Estimates for ideal, clean interfaces

Task: estimate the ML-estimated r²SCAN+rVV10 result for the Pm-3n Nb3Au(100)/F-43m ZnSe(110) interface (remark: this method failed a lab check: work of separation).
Answer: separation work 1.91 J m-2

Q: What does ML-estimated r²SCAN+rVV10 give for the P63/mmc Sc2O2S(0001)/Fm-3m HfO2(111) interface?
A: The separation work is 2.53 J m-2.

Q: What does ML-estimated r²SCAN+rVV10 give for the Pnma ZrGe(110)/Fm-3m NiSi2(111) interface?
A: The separation work is 2.06 J m-2.

Q: What does ML-estimated r²SCAN+rVV10 give for the Fm-3m TbAs(100)/Fm-3m Pb(110) interface?
A: The separation work is 0.68 J m-2.

Task: estimate the ML-estimated r²SCAN+rVV10 result for the P63/mmc Zr(10-10)/Cmcm BaPd(010) interface.
Answer: separation work 1.77 J m-2

Task: estimate the ML-estimated r²SCAN+rVV10 result for the W2B(101)/Ir(111) interface (remark: this method has passed no lab check, and failed one on pairs that react).
Answer: ideal work of separation (W_sep) 5.57 J m-2

Task: estimate the ML-estimated r²SCAN+rVV10 result for the P63/mmc ScTe(10-10)/Fm-3m Al(110) interface.
Answer: separation work 0.51 J m-2

Task: estimate the ML-estimated r²SCAN+rVV10 result for the baddeleyite-type ZrO2(−111)/Cd(0001) interface (remark: this method failed a lab check: a work of adhesion's change between two substrates).
Answer: ideal work of separation (W_sep) 0.55 J m-2

Q: What does ML-estimated r²SCAN+rVV10 give for the P63/mcm Nb5N6(0001)/Fm-3m PbTe(110) interface (remark: this method failed a lab check: work of separation)?
A: The separation work is 1.38 J m-2.

Q: What does ML-estimated r²SCAN+rVV10 give for the Fm-3m LiCl(100)/Amm2 KNbO3(100) interface?
A: The separation work is 0.3 J m-2.

Task: estimate the ML-estimated r²SCAN+rVV10 result for the Immm Nb3B4(101)/Fm-3m VN(100) interface.
Answer: separation work 2.67 J m-2

Q: What does ML-estimated r²SCAN+rVV10 give for the Im-3m Nb(110)/I4/mmm TiH2(101) interface?
A: The separation work is 3.51 J m-2.

Q: What does ML-estimated r²SCAN+rVV10 give for the Fm-3m TbAs(100)/I4/mmm Pa(101) interface?
A: The separation work is 2.35 J m-2.

Task: estimate the ML-estimated r²SCAN+rVV10 result for the Pna21 BeSiN2(100)/C2/c Nb2O5(100) interface.
Answer: separation work 2.48 J m-2

Q: What does ML-estimated r²SCAN+rVV10 give for the Pm-3n Nb3Ge(100)/Pm-3m Pd3Sn(100) interface?
A: The separation work is 4.44 J m-2.

Q: What does ML-estimated r²SCAN+rVV10 give for the I4/mmm Ca4P2O(110)/Pm-3m KMgF3(100) interface?
A: The separation work is 0.59 J m-2.